Machine-learning estimates (not calculations)

Ge0.1Si0.05Te0.13S0.72 glass was studied in ML-r²SCAN (remark: a learned potential made the glass), where its static dielectric constant equals 8.
Within ML-r²SCAN, a (103)-oriented surface of Y3Ag4Ga4 (space group Immm) is found to have a γ_surf of 1.1 J/m2.
Within ML-r2SCAN+rVV10 with HSE06 band edges, α-In2Se3 monolayer (octahedral In down) on a NbS2 electrode (remark: this method failed a lab check) is found to have an n-type SBH of 0.7 eV.
Tb2MgNi6Sb7Si2 (space group Cmmm) was studied in ML-r²SCAN, where its ρ(300 K) equals 33 micro-ohm cm.
Within an ML model of a learned potential, Ti0.4Si0.3Mg0.18Ta0.12O1.88 glass is found to have a density (d) of 3.9 g/cc.
phosphorus in cobalt at 700 K was studied in ML-r²SCAN, where its intergranular segregation free energy equals -0.9 eV.
Zr9Ta2GaN13 (space group Amm2) was studied in ML-r²SCAN, where its bulk modulus K equals 249 GPa.
Within ML-HSE, PrGaH6 (space group R-3m) is found to have an electronic part of the relative permittivity (εel) of 5.7.